Calculated results with some random noise added

Crystal & Symmetry & System & Functional & Result \\
\hline
AlN & - & Va$_\text{N}$–Zr$_\text{Al}$ pair & approximate DFT-HSE06 & acceptor ionization energy (0/-1) 4.24 eV \\
β-Ga2O3 & C2/m & Zn on Ga's site next to Zr on Ga's site & approximate DFT-HSE06 & pair binding energy (isolated defects minus complex) for (Zn$_\text{Ga}$-Zr$_\text{Ga}$)$^{×}$ from Zn$_\text{Ga}$′ + Zr$_\text{Ga}^{•}$ 0.31 eV \\